Neural-network predictions for known or invented materials (not calculations).

| formula | space group | case | theory | result |
|---|---|---|---|---|
| Nb3O8 | R-3 | (10-11) face | an ML model of the study of adsorption in HSE06+D4 (starting from r2SCAN's structures) | HSE06+D4 adsorption energy of hydrogen -1.7 eV |
| Nb4Ba2Ir | C2/m | (42-1) face | ML-r²SCAN | oxygen adsorption energy calculated with the r²SCAN functional -2.7 eV |
| In6TlP11 | Cm | (100) surface | ML-RPBE | energy of adsorption of COOH (GGA-RPBE) -0.2 eV |
| LiHf2Te4 | Fd-3m | (100) surface | an ML model of the study of adsorption in HSE06+D4 (starting from r2SCAN+rVV10's structures) | E_ads of CO (HSE06+D4) -0.9 eV |
| ZrSi | Fm-3m | (111) face | ML-RPBE | energy of adsorption of CO (GGA-RPBE) -1.5 eV |
| PdCaSi3 | I4mm | (100) face | ML-r²SCAN | energy of adsorption of NH3 (r²SCAN meta-GGA) -0.9 eV |
| SrSn3Se4 | R-3m | (01-111) surface | ML-RPBE | RPBE adsorption energy of S 0.6 eV |
| ZnKCsGeO4 | P1 | (112) face | an ML model of the study of adsorption in HSE06 (starting from r2SCAN's structures) | E_ad of H using HSE06 0.0 eV |
| Bi5Ta4 | P63/mcm | (10-10) surface | an ML model of the study of adsorption in HSE06 (starting from r2SCAN's structures) | E_ads of CO (HSE06) -2.0 eV |
| Ti5Hf2Ba3As10 | C2/c | (010) face | ML-RPBE | RPBE adsorption energy of O -1.3 eV |
| HoCo9Sn4 | I4/mcm | (112) surface | an ML model of the study of adsorption in HSE06+D4 (starting from r2SCAN's structures) | HSE06+D4 adsorption energy of fluorine -1.5 eV |
| La2In3 | P4/m | (121) surface | ML-RPBE | RPBE adsorption energy of N -1.1 eV |
| Mg3RuY2 | P6_3/mmc | (10-10) face | an ML model of the study of adsorption in HSE06 (starting from r2SCAN's structures) | E_ad of F using HSE06 -2.8 eV |
| Sc2YB6 | P6/mmm | (21-31) face | ML-r²SCAN | energy of adsorption of OH (r²SCAN meta-GGA) -2.4 eV |
| Ga2Y5Si2 | P2_1/c | (111) face | ML-RPBE | RPBE adsorption energy of H -0.9 eV |
| Be2CaGe2 | P4/nmm | (112) face | ML-r²SCAN | hydrogen adsorption energy calculated with the r²SCAN functional -0.5 eV |
| Sc3LiO2N2 | P2_1/m | (100) face | ML-RPBE | energy of adsorption of CO (GGA-RPBE) -0.7 eV |
| Ga3In8Pd28MgC8 | Pm | (001) face | ML-RPBE | energy of adsorption of CO (GGA-RPBE) -0.8 eV |
| LiPd6Ga2 | P42/mnm | (110) surface | ML-RPBE | RPBE adsorption energy of N 1.0 eV |
| Au5B6 | Cmmm | (110) face | ML-RPBE | energy of adsorption of OH (GGA-RPBE) -0.3 eV |
| Cs9AsTe3 | Pm-3m | (211) face | ML-BEEF-vdW, on RPBE's structures | BEEF-vdW hydrogen adsorption energy E_ads -0.1 eV |
| W7TaSi16 | I4/mmm | (001) face | ML-RPBE | RPBE adsorption energy of H -0.5 eV |
| HfV2Sn3Ir6 | I4/mmm | (001) surface | an ML model of the study of adsorption in HSE06+D4 (starting from r2SCAN's structures) | HSE06+D4 adsorption energy of fluorine 0.0 eV |
| Ga3In8Ni28ScN8 | Pm | (31-1) face | ML-RPBE | RPBE adsorption energy of O 0.0 eV |
| K2Co(HPO3)2·2H2O | C2/m | (001) face | an ML model of the study of adsorption in HSE06 (starting from r2SCAN+rVV10's structures) | E_ad of H using HSE06 1.0 eV |
| AlGa2Ta5 | Fmmm | (100) face | ML-RPBE | RPBE adsorption energy of H -0.9 eV |
| Cu3Te5Mo3Rh | P-6m2 | (40-41) face | ML-RPBE | RPBE adsorption energy of H -0.2 eV |
| Ni21Ce2B6 | Fm-3m | (110) face | ML-RPBE | RPBE adsorption energy of N -0.9 eV |
| Ru5WTi4 | P4/mmm | (112) face | an ML model of the study of adsorption in HSE06 (starting from r2SCAN's structures) | E_ads of CO (HSE06) -2.5 eV |
| AuPt6Hf | P4/mmm | (001) face | ML-BEEF-vdW, on RPBE's structures | BEEF-vdW fluorine adsorption energy E_ads 0.6 eV |
| Gd2Ni3Ga | P63/mmc | (10-10) surface | ML-r²SCAN | energy of adsorption of CH3 (r²SCAN meta-GGA) 0.0 eV |
| CuZrLa2 | Cmmm | (100) face | ML-RPBE | RPBE adsorption energy of H -0.7 eV |